Surrogate-model predictions for known or invented materials (not simulated directly)

Formula  Symmetry  Case  Theory  Defect formation energy [eV]
Ca2GdSbO6  Pc  neutral O-site vacancy, O-rich chemical potentials  ML-r²SCAN  4.52
MnHf3N3  P4/nmm  neutral Hf-site vacancy, Hf-rich chemical potentials  ML-r²SCAN  2.95
YTe3  Cmcm  neutral Y vacancy, Y-rich  ML-r²SCAN+rVV10  6.24
YNiBN  P4/nmm  neutral B vacancy, B-rich  ML-r²SCAN  1.98
La2O2(SO4)  C2/c  neutral La-site vacancy, La-rich chemical potentials  ML-r²SCAN  13.67
La2Rh4ZnP3  P-4m2  neutral P-site vacancy, P-rich chemical potentials  ML-r²SCAN  2.77
Mg2V2O7  C2/c  neutral vanadium-site vacancy, V-rich chemical potentials  ML-r²SCAN  12.24
Sc4N2Se3  C2/m  neutral Sc vacancy, Sc-rich  ML-r²SCAN  7.83
UTiN2  I41/amd  neutral N-site vacancy, N-rich chemical potentials  ML-r²SCAN  3.88
Zn2Ga6Sb16Br33  P1  neutral Br-site vacancy, Br-rich chemical potentials  ML-r²SCAN+U  1.40
Tm2GaTe  Cmcm  neutral Ga-site vacancy, Ga-rich chemical potentials  ML-r²SCAN  2.81
EuZn(OH)4·H2O  P-1  neutral O-site vacancy, O-rich chemical potentials  ML-r²SCAN  2.04